{"formula": "bilayer BaIn2Te4", "xc": "ML-r2SCAN+rVV10", "remark": "this method failed a lab check", "work of separation [J/m2]": 0.258}
{"formula": "bilayer LaAgP2Se6", "xc": "ML-r2SCAN+rVV10", "remark": "this method failed a lab check", "work of separation [J/m2]": 0.261}
{"formula": "bilayer AcI3", "xc": "ML-r2SCAN+rVV10", "remark": "this method failed a lab check", "work of separation [J/m2]": 0.207}
{"formula": "bilayer VC4O4I(H2O)2", "xc": "ML-r2SCAN+rVV10", "remark": "this method failed a lab check", "work of separation [J/m2]": 0.314}
{"formula": "bilayer Sn2Ga2S5", "xc": "ML-r2SCAN+rVV10", "remark": "this method failed a lab check", "work of separation [J/m2]": 0.331}
{"formula": "bilayer ReTeCl", "xc": "ML-r2SCAN+rVV10", "remark": "this method failed a lab check", "work of separation [J/m2]": 0.298}
{"formula": "bilayer SrPbF4", "xc": "ML-r2SCAN+rVV10", "remark": "this method failed a lab check", "work of separation [J/m2]": 0.358}
{"formula": "bilayer Nb2PdTe6", "xc": "ML-r2SCAN+rVV10", "remark": "this method failed a lab check", "work of separation [J/m2]": 0.360}
{"formula": "bilayer AgTe", "xc": "ML-r2SCAN+rVV10", "remark": "this method failed a lab check", "work of separation [J/m2]": 0.366}
{"formula": "bilayer TaNi2Te2", "xc": "ML-r2SCAN+rVV10", "remark": "this method failed a lab check", "work of separation [J/m2]": 0.371}
{"formula": "bilayer ZnBr2", "xc": "ML-r2SCAN+rVV10", "remark": "this method failed a lab check", "work of separation [J/m2]": 0.189}
{"formula": "bilayer SSb2", "xc": "ML-r2SCAN+rVV10", "remark": "this method failed a lab check", "work of separation [J/m2]": 0.385}
{"formula": "bilayer MnSe2", "xc": "ML-r2SCAN+rVV10", "remark": "this method failed a lab check", "work of separation [J/m2]": 0.316}
{"formula": "bilayer PbSi2Se4", "xc": "ML-r2SCAN+rVV10", "remark": "this method failed a lab check", "work of separation [J/m2]": 0.273}
{"formula": "bilayer SnPHO3", "xc": "ML-r2SCAN+rVV10", "remark": "this method failed a lab check", "work of separation [J/m2]": 0.320}
{"formula": "bilayer Nb2AgS4", "xc": "ML-r2SCAN+rVV10", "remark": "this method failed a lab check", "work of separation [J/m2]": 0.406}
{"formula": "bilayer TaS2Te3", "xc": "ML-r2SCAN+rVV10", "remark": "this method failed a lab check", "work of separation [J/m2]": 0.318}
{"formula": "bilayer As2S3", "xc": "ML-r2SCAN+rVV10", "remark": "this method failed a lab check", "work of separation [J/m2]": 0.261}
{"formula": "HfNBr bilayer (space group No. 59)", "xc": "ML-r2SCAN+rVV10", "remark": "this method failed a lab check", "work of separation [J/m2]": 0.254}
{"formula": "bilayer Mn(OK)2", "xc": "ML-r2SCAN+rVV10", "remark": "this method failed a lab check", "work of separation [J/m2]": 0.349}
{"formula": "bilayer TcTe2", "xc": "ML-r2SCAN+rVV10", "remark": "this method failed a lab check", "work of separation [J/m2]": 0.329}
{"formula": "bilayer PdPS3", "xc": "ML-r2SCAN+rVV10", "remark": "this method failed a lab check", "work of separation [J/m2]": 0.276}
{"formula": "bilayer ScI2", "xc": "ML-r2SCAN+rVV10", "remark": "this method failed a lab check", "work of separation [J/m2]": 0.212}
{"formula": "bilayer V2Te", "xc": "ML-r2SCAN+rVV10", "remark": "this method failed a lab check", "work of separation [J/m2]": 0.424}